Surrogate-model predictions for materials that may not exist (not calculations):

Calculations on 1L-SnS contacted by Tl (10-10) with ML-r²SCAN+rVV10 with HSE06 band edges (remark: this method failed a lab check) yield an n-type SBH of 0.66 eV.

With ML-r²SCAN+rVV10 with HSE06 band edges, we obtain for 1L-SnSe$_{2}$ contacted by ZrSiTe (remark: this method failed a lab check) an n-type SBH of 0.24 eV.

With ML-r²SCAN+rVV10 with HSE06 band edges, we obtain for 1L-WSSe (Se side down) contacted by Co (10-10) (remark: this method failed a lab check) an n-type SBH of 0.85 eV.

Calculations on 1L-MoS$_{2}$ contacted by Cu (110) with ML-r²SCAN+rVV10 with HSE06 band edges (remark: this method failed a lab check) yield an n-type SBH of 0.49 eV.

Calculations on 1L-ZrNCl contacted by TiS$_{2}$ with ML-r²SCAN+rVV10 with HSE06 band edges (remark: this method failed a lab check) yield an n-type SBH of 1.37 eV.

Calculations on 1L-PtTe$_{2}$ contacted by W (100) with ML-r²SCAN+rVV10 with HSE06 band edges (remark: this method failed a lab check) yield an n-type SBH of 1.22 eV.

With ML-r²SCAN+rVV10 with HSE06 band edges, we obtain for 1L-α-In$_{2}$Se$_{3}$ (octahedral In down) contacted by Hf (0001) (remark: this method failed a lab check) an n-type SBH of 0.40 eV.

With ML-r²SCAN+rVV10 with HSE06 band edges, we obtain for 1L-α-In$_{2}$Se$_{3}$ (tetrahedral In down) contacted by As (01-12) (remark: this method failed a lab check) an n-type SBH of 0.53 eV.